Estimated by a model fitted to DFT

| crystal | system | method | binding energy of the pair in charge state +8 [eV] |
|---|---|---|---|
| polar orthorhombic HfO2 | nearest-neighbor pair of a Hf atom at an interstitial site and Se replacing an O atom | ML-estimated HSE06 | -2.29 |